Q: What does ML-HSE give for CaMnSnO4 (space group P1)?
A: The electronic dielectric constant is 3.7.

Task: estimate the ML-HSE06, on the structure from r²SCAN+U result for monoclinic ferric arsenate (FeAsO<sub>4</sub>) (space group P2/c).
Answer: electronic dielectric constant 4.8

Q: What does ML-r²SCAN give for Ba2OSe (space group C2/c)?
A: The r2SCAN electronic dielectric constant is 4.4.

Task: estimate the ML-r²SCAN result for Mg2SnO4 (space group P-31m).
Answer: electronic dielectric constant 3.3

Task: estimate the ML-r²SCAN result for triclinic Ag<sub>2</sub>ZnSiTeS<sub>3</sub> (space group P1).
Answer: r2SCAN electronic dielectric constant 6.6

Task: estimate the ML-HSE result for orthorhombic francium beryllium fluoride (FrBeF<sub>3</sub>) (space group Pnma).
Answer: electronic dielectric constant 2.0

Task: estimate the ML-r²SCAN result for tetragonal aluminum oxide (AlO<sub>2</sub>) (space group I4/m).
Answer: r2SCAN electronic dielectric constant 2.8

Task: estimate the ML-r²SCAN result for monoclinic strontium tin sulfide (Sr<sub>2</sub>SnS<sub>4</sub>) (space group P2<sub>1</sub>/c).
Answer: r2SCAN electronic dielectric constant 4.9

Q: What does ML-r²SCAN give for monoclinic scandium gallium iron oxide (ScGa<sub>2</sub>FeO<sub>6</sub>) (space group C2/c)?
A: The electronic dielectric constant is 4.5.

Task: estimate the ML-r²SCAN and HSE06 result for monoclinic potassium nitrite (KNO<sub>2</sub>) (space group Cm).
Answer: electronic dielectric constant 2.1

Task: estimate the ML-HSE result for cubic calcium lutetium tantalum oxide (Ca<sub>2</sub>LuTaO<sub>6</sub>) (space group Fm-3m).
Answer: electronic dielectric constant 3.9

Q: What does ML-HSE give for orthorhombic Ho(PoO<sub>3</sub>)Cl (space group Pnma)?
A: The electronic dielectric constant is 3.8.

Task: estimate the ML-r²SCAN result for gamma-calcium orthogermanate.
Answer: r2SCAN electronic dielectric constant 3.0

Task: estimate the ML-HSE result for orthorhombic magnesium manganese hafnium sulfide (MgMnHfS<sub>4</sub>) (space group Imma).
Answer: electronic dielectric constant 5.8

Q: What does ML-r²SCAN give for orthorhombic RbPoS<sub>3</sub> (space group Ima2)?
A: The electronic dielectric constant is 6.7.

Q: What does ML-HSE give for Mn3O4 (space group Cmmm)?
A: The electronic dielectric constant is 4.9.

Task: estimate the ML-r²SCAN result for MgHgGeSnAsP3 (space group P1).
Answer: r2SCAN electronic dielectric constant 11

Q: What does ML-r²SCAN give for triclinic Cs<sub>2</sub>Cd<sub>4</sub>I<sub>5</sub>F<sub>5</sub> (space group P-1)?
A: The r2SCAN electronic dielectric constant is 3.4.

Task: estimate the ML-HSE result for MgTeSeO5 (space group Pmna).
Answer: electronic dielectric constant 3.5

Task: estimate the ML-HSE result for Li2UCr2O10 (space group P-1).
Answer: electronic dielectric constant 3.2

Task: estimate the ML-r²SCAN result for trigonal iron tungsten oxide (Fe<sub>2</sub>WO<sub>6</sub>) (space group P321).
Answer: r2SCAN electronic dielectric constant 7.0

Task: estimate the ML-HSE result for Li6 Mg1 O14 Sb2 Ti1 (space group Cmm2).
Answer: electronic dielectric constant 3.3

Q: What does ML-HSE give for hexagonal Pr<sub>4</sub>NS<sub>3</sub>Cl<sub>3</sub> (space group P6<sub>3</sub>mc)?
A: The electronic dielectric constant is 5.0.

Task: estimate the ML-r²SCAN result for Mn2YTaO6 (space group Fm-3m).
Answer: r2SCAN electronic dielectric constant 4.9